Sr2NiSn3 [No. 69] | ML-DFT-r2SCAN | maximum plasma frequency 3.4 eV
Sc7NbZn8Co18 [R-3m] | ML-DFT-r2SCAN | maximum plasma frequency 2.7 eV
YGaAl2 [No. 63] | ML-DFT-r2SCAN | maximum plasma frequency 4.7 eV
Sc3C [No. 71] | ML-DFT-r2SCAN | maximum plasma frequency 2.7 eV
Ti3OsIn2 [No. 164] | ML-DFT-r2SCAN | maximum plasma frequency 1.8 eV
Y2Zn6Ga [No. 164] | ML-DFT-r2SCAN | maximum plasma frequency 5.1 eV
BaMg2Ga6 [No. 71] | ML-DFT-r2SCAN | maximum plasma frequency 4.6 eV
Hf2In6Ag3Ir2Rh [P4mm] | ML-DFT-r2SCAN | maximum plasma frequency 4.2 eV
TiGaFe18Si2Au2 [No. 123] | ML-DFT-r2SCAN | maximum plasma frequency 4.1 eV
La2Pt9Al16 [No. 71] | ML-DFT-r2SCAN | maximum plasma frequency 5.8 eV
GdNiPb [P63mc] | ML-DFT-r2SCAN | maximum plasma frequency 3.3 eV
BaCa3In2Bi4 [No. 12] | ML-r2SCAN+rVV10 | maximum plasma frequency 2.1 eV